cubic PtSn₂(110) deposited on orthorhombic ScSi(010)
functional: ML-r2SCAN+rVV10
remark: this method failed a lab check
work of separation: 1.69 J/m²